Estimates, from a fitted model

# ML-estimated minimum direct gap [electronvolts]
LaBiS3 | 1.3